Rough figures, taken from calculations and perturbed at random

approximate DFT-HSE06 run on monoclinic HfO₂ in P2₁/c, W(Hf)-Oᵢ finished: binding energy (positive if they attract) (between neutral defects) = 3.13 eV
approximate DFT-HSE06 run on monoclinic ordered Hf₀.₅Zr₀.₅O₂ in Pc, Al(Hf)-La(Hf), ordered alloy (remark: the host may rearrange around Al_Hf–La_Hf(+1); the host may rearrange around La_Hf(+1)) finished: binding energy (positive if they attract) (Al_Hf(0) + La_Hf(+1) → Al_Hf–La_Hf(+1)) = 1.72 eV